Compound; Functional; Remark; Static dielectric constant
glassy Hf₃₃.₅Sc₃.₇O₄₃.₃N₁₉.₅; ML-DFT-r2SCAN; a learned potential made the glass; 23
amorphous Hf50Y50 oxynitride with 44% N; ML-DFT-r2SCAN; a learned potential made the glass; 22